Learned estimates of DFT results for real and hypothetical materials (not calculations):

| crystal | functional | remark | formation energy [eV/atom] |
|---|---|---|---|
| amorphous 38.5Al2O3·51.9SiO2·9.6La2O3 | ML-r²SCAN | a learned potential made the glass | -3.14 |
| a-Si0.87Ta0.13O1.401N0.443 | ML-r²SCAN | a learned potential made the glass | -2.36 |
| amorphous 50SiO2·36.4TiO2·13.6La2O3 | ML-r²SCAN | a learned potential made the glass | -3.18 |
| a-Ga22Ge26Te25S27 | ML-r2SCAN+D3 | a learned potential made the glass | -0.27 |
| amorphous 61.3GeO2·21.3Y2O3·12La2O3·5.3SiO2 | ML-r²SCAN | a learned potential made the glass | -2.96 |
| a-Sb39S61 | ML-r2SCAN+D3 | a learned potential made the glass | -0.22 |
| a-Si0.68Y0.32O0.92N0.613 | ML-r²SCAN | a learned potential made the glass | -2.40 |
| a-Sb36Te64 | ML-r2SCAN+D3 | a learned potential made the glass | 0.00 |